Estimates for ideal, clean interfaces

cubic Mo3Ga(111)/wurtzite CuI(10-10) interface; ML-predicted r2SCAN+rVV10 (remark: this method failed a lab check: work of separation); work of separation (WoS) 2.08 J m-2
orthorhombic NiSi(001)/orthorhombic CaNb2O4(011) interface; ML-predicted r2SCAN+rVV10 (remark: this method failed a lab check: work of separation); work of separation (WoS) 2.51 J m-2
hexagonal Hf5Si3(10-10)/hexagonal Mg(0001) interface; ML-predicted r2SCAN+rVV10; work of separation (WoS) 2.41 J m-2
cubic Ti2C(111)/body-centered cubic V(100) interface; ML-predicted r2SCAN+rVV10; work of separation (WoS) 4.83 J m-2